A fitted model's guesses for materials that may not exist

Calculations on Cu4Co2O9 in C2/c with ML-r2SCAN+U yield a magnon bandwidth of 67 meV.
Calculations on Sr12Sc6Al in Im-3 with ML-DFT-r2SCAN yield a bulk over shear modulus of 1.80.